At the ML-r²SCAN+rVV10 with HSE06 band edges level, a film of AlF<sub>3</sub>(0001) (R-3c) on MgTa<sub>2</sub>O<sub>6</sub>(101) (P4<sub>2</sub>/mnm) shows a band offset VBM(film) − VBM(substrate) of -3.5 eV.
According to ML-r2SCAN, Y2Fe2Sn in Immm has a plasma energy ħω_p of 2.4 eV.
At the ML-r2SCAN level, TiRu2 in P21/m shows a plasma energy ħω_p of 3.5 eV.
According to ML-r²SCAN+U, Li<sub>2</sub>CrCl<sub>4</sub> in No. 15 has an estimated energy band gap of 1.8 eV.
According to ML-r²SCAN+U, CaMo<sub>2</sub>O<sub>4</sub> in No. 227 (remark: without LO-TO splitting) has a maximum zone-center phonon frequency (no LO-TO splitting) of 607 cm-1.
According to ML-r²SCAN with HSE06 band edges, NiAl deposited on Si(100) (remark: this method failed a lab check) has an electron injection barrier of 0.5 eV.
At the ML-r²SCAN+rVV10 with HSE06 band edges level, Pt<sub>5</sub>Se<sub>4</sub>(001) (P2<sub>1</sub>/c)/LiNbO<sub>2</sub>(0001) (P6<sub>3</sub>/mmc) (remark: this method failed a lab check) shows an electron injection barrier of 2.3 eV.
At the ML-DD-RSH-CAM level, a Hf-on-Ca antisite in CaHfS<sub>3</sub> in No. 62 (remark: further charges may be stable) shows a (+/0) level relative to the valence band maximum of 2.5 eV.